Machine-learning estimates, not calculations

formula	case	theory	migration barrier [eV]
bixbyite diindium trioxide	As(i) migration, singly negative	surrogate DFT (r2SCAN)	1.33